Estimated by a model fitted to DFT

1. tetragonal zirconia, interstitial Ge diffusion, q=+4: surrogate HSE06 migration barrier 2.47 eV
2. zircon-type hafnium silicate, interstitial Ti diffusion, q=+1: ML-predicted r2SCAN migration barrier 0.68 eV